formula; symmetry; case; functional; v_median of heat-carrying phonons [km s⁻¹]
Sc2OSe2; P21/c; at 300 K; ML-r²SCAN; 2.63
Li6CdTe4; P6_3mc; evaluated at temperature T = 300 K; ML-r²SCAN+rVV10; 1.47
Ca2ScRuO6; P2_1/c; evaluated at temperature T = 300 K; ML-r²SCAN+rVV10; 3.85
Sc2(CN2)3; C2/m; at 300 K; ML-r²SCAN; 4.10
Gd2Ga3SiCl11; C2/m; evaluated at temperature T = 300 K; ML-r²SCAN+rVV10; 1.44
PbFCl-type EuIF; -; evaluated at temperature T = 300 K; ML-r²SCAN; 1.58
SiGe2Pb3O9; P-6m2; evaluated at temperature T = 300 K; ML-r²SCAN+rVV10; 1.72
LuMnSe2Br; Pnma; evaluated at temperature T = 300 K; ML-r²SCAN+rVV10; 1.64
KBaUO4; I4mm; at 300 K; ML-r²SCAN+U; 2.49
BaSrSnSb2; Cmc2_1; evaluated at temperature T = 300 K; ML-r²SCAN+rVV10; 1.39
sodium antimony hexafluoride; R-3; evaluated at temperature T = 300 K; ML-r²SCAN; 1.85
SnPtO4; Cmmm; at 300 K; ML-r²SCAN+U; 3.47
MgCrF4; I4/mcm; at 300 K; ML-r²SCAN+U; 3.19
PbGe7O16; Immm; evaluated at temperature T = 300 K; ML-r²SCAN+rVV10; 3.94
Ba3Se2S; P1; at 300 K; ML-r²SCAN+rVV10; 1.85
cesium sodium yttrium fluoride; Fm-3m; evaluated at temperature T = 300 K; ML-r²SCAN; 1.96
La3NSe3; Pnma; at 300 K; ML-r²SCAN; 1.73
Cs4PbFeO6; P-1; at 300 K; ML-r²SCAN+U; 1.44
GdNiIrO6; P4_2nm; evaluated at temperature T = 300 K; ML-r²SCAN+U; 2.57
OAsTe; P2_13; evaluated at temperature T = 300 K; ML-r²SCAN; 1.39
SmCr9Fe4Hg3Rh6O48; P1; evaluated at temperature T = 300 K; ML-r²SCAN+U; 2.12
BiSb3S6; Cm; evaluated at temperature T = 300 K; ML-r²SCAN+rVV10; 1.69
Ba4UMn2MoO12; R3m; at 300 K; ML-r²SCAN+U; 2.41
Mg6HfS8; Fm-3m; at 300 K; ML-r²SCAN; 3.17
FrMgH3; R-3m; evaluated at temperature T = 300 K; ML-r²SCAN; 1.88
BaCo(HfO3)2; R-3; evaluated at temperature T = 300 K; ML-r²SCAN+U; 2.49
Y3CuSiS7; P6_3; evaluated at temperature T = 300 K; ML-r²SCAN; 2.86
K2NaHg3As3O12; C2/c; evaluated at temperature T = 300 K; ML-r²SCAN; 1.61
Cd2Ge7O16; Cmcm; at 300 K; ML-r²SCAN; 2.79
Sc4MgS7; Cm; at 300 K; ML-r²SCAN; 3.06
BeInGaO4; Pnma; evaluated at temperature T = 300 K; ML-r²SCAN; 3.70
NiPd(CN)6; Fm-3m; evaluated at temperature T = 300 K; ML-r²SCAN; 3.77